Compound & Symmetry & Case & Theory & Remark & Result \\
\hline
ZrGe2 & Cmcm & (021) surface & ML-r²SCAN+rVV10 & - & work function 4.7 eV \\
Al1 Cs3 F11 Na2 Sc1 & P21/c & missing Sc atom (VSc) & ML-HSE06 & further charges may be stable & transition level above valence band (+1/0) 1.4 eV \\
crystalline IrRu/amorphous HfO2 & - & - & ML-r2SCAN & a learned potential made the glass & unrelaxed work of separation 1.5 J/m² \\
Ag2 Al1 Ga1 Te4 & I-4 & Ni substituting for Ga (NiGa) & ML-HSE06 & further charges may be stable & transition level above valence band (0/-1) 0.1 eV \\
CdBeO2 & P41212 & neutral O vacancy, O-rich & ML-r2SCAN & - & formation energy 3.9 eV \\
Ru(10-10) contact to 1L MoS2 & - & - & ML-r²SCAN+rVV10 with HSE06 band edges & this method failed a lab check & electron barrier 0.8 eV \\
B6 Ir1 Re1 W1 & Ama2 & - & ML-r2SCAN & - & formation energy -0.3 eV/atom \\
AuIn2(111) contact to 1L PtTe2 & - & - & ML-r²SCAN+rVV10 with HSE06 band edges & this method failed a lab check & electron barrier 0.7 eV \\
(0001)-oriented Ag1 Se3 Si2 surface & P-3m1 & - & ML-r²SCAN+rVV10 & - & surface energy 0.2 J/m2 \\
P6/mmm CoSn(0001) on C2/c Ta2O5(100) & - & - & ML-r²SCAN+rVV10 with HSE06 band edges & this method failed a lab check & electron barrier 0.9 eV \\
amorphous (In2O3)0.57(Al2O3)0.3(Ga2O3)0.13 & - & - & ML-r²SCAN+rVV10 & a learned potential made the glass & formation energy -2.2 eV/atom \\
(111)-oriented In3 Sn3 Y2 surface & P4mm & - & ML-r2SCAN & - & surface energy 0.6 J/m2 \\
Bi4 S5 Se5 Si2 & P21/c & - & ML-r²SCAN+rVV10 & - & hole mass 1.6 m_e \\
Y2Ta3Bi4 & P21/c & (001) surface & ML-r2SCAN & - & surface energy 0.6 J/m2 \\
Ga12 O19 Sr1 & P63mc & - & ML-HSE06 & - & electronic permittivity 3.7 \\
(10-11)-oriented Ir2 Se3 surface & R-3c & from the bulk band edges & ML-r2SCAN & - & ionization energy 5.2 eV \\
Ge3 N5 Sc1 & P3m1 & neutral missing N atom (VN), at the N-rich extreme & ML-r2SCAN & - & formation energy 1.5 eV \\
amorphous (Ta2O5)0.37(HfO2)0.329(SiO2)0.301 & - & - & ML-r2SCAN & a learned potential made the glass & static dielectric constant 13 \\
Zr2FeNiSb2 & R3m & - & ML-r2SCAN & without LO-TO splitting & highest zone-center phonon frequency 261 cm-1 \\
Mn & P4132 & isolated Sc impurity & ML-r2SCAN & - & heat of solution from its element 0.1 eV \\
interface between ScNiGa2 and AlN(0001) & - & - & ML-r²SCAN with HSE06 band edges & this method failed a lab check & electron barrier 2.8 eV \\
InAlAs (18.75% In)/Si0.71875Ge0.25Sn0.03125 heterojunction grown on Si(110) & - & - & ML-HSE06+SOC & this method failed a lab check & hole barrier from the first layer into the second -0.3 eV \\
Ni(001) on an antifluorite-structured Li2O(110) substrate & - & - & ML-r²SCAN+rVV10 with HSE06 band edges & - & electron barrier 3.5 eV \\
Hg0.5Cd0.5S/AlAs0.625P0.375 on GaAs(001) & - & - & ML-HSE06+SOC & this method failed a lab check & hole barrier from the first layer into the second -0.3 eV \\